Within ML-r2SCAN, Ru₅AuZn₆ (Immm) is found to have a root mean square (RMS) electron velocity on the Fermi surface of 4.1 ×10⁵ m/s.